Output of a DFT surrogate for materials that may not exist (not calculations):

SrBiBS4 (C2/m) / ML-DFT (r2SCAN) / cohesive energy E_c 4.20 eV/atom
Zr2GaBiPd4Rh3 (I4/mmm) / ML-DFT (r2SCAN) / interband imaginary permittivity ε″ at 0.5 eV 38.7
Sc2HfRu3Ge3 (Amm2) / ML-DFT (r2SCAN) / R at λ = 650 nm 50.7 %
Cr4Ni3Rh2 (R32) / ML-DFT (r2SCAN) / interband imaginary permittivity ε″ at 1 eV 59
LaSc5 (Immm) / ML-DFT (r2SCAN) / longitudinal elastic wave velocity (v_l) 4.78 km/s
Ca2LaTcO6 (R-3) / ML-r2SCAN+U / stiffness matrix element C12 117 GPa
Ni2AgAu (Pmma) / ML-DFT (r2SCAN) / spin polarisation at the Fermi level -54 %
Au12H10Br2FeN4S4 (P21212) / ML-r2SCAN+rVV10 / predicted E_g (direct) 0.85 eV